Machine-learning estimates, not calculations

## P6/mmm YCu5(0001) on Fm-3m Co2MnSi(111)
surrogate r2SCAN+rVV10 results
interface separation energy: 3.6 J m-2

## MgO(100) with a HoMg(100) overlayer
surrogate r2SCAN+rVV10 results
remark: this method failed a lab check: work of separation
interface separation energy: 0.9 J m-2

## NbTe2(10-1) with a ScGe2(010) overlayer
surrogate r2SCAN+rVV10 results
interface separation energy: 1.2 J m-2

## monoclinic Ga2O3(100) with a Pa(110) overlayer
surrogate r2SCAN+rVV10 results
remark: this method failed a lab check: work of separation
interface separation energy: 2.6 J m-2

## B6P(10-11) with a TiS3(001) overlayer
surrogate r2SCAN+rVV10 results
interface separation energy: 1.5 J m-2

## NiCl2(0001) with a cubic C(111) overlayer
surrogate r2SCAN+rVV10 results
interface separation energy: 0.5 J m-2

## InGaAs2(100) [zincblende (110)] with a NiTe2(0001) overlayer
surrogate r2SCAN+rVV10 results
remark: this method failed a lab check: work of separation
interface separation energy: 0.4 J m-2

## Ag2SO4(001) with a RuP2(001) overlayer
surrogate r2SCAN+rVV10 results
interface separation energy: 1.4 J m-2